Machine-learning estimates, not calculations

Crystal  Symmetry  Case  Method  Diffusion barrier [eV]
Al2O3  C2/m  As_int in charge state +1, θ-phase  ML-estimated r2SCAN  0.43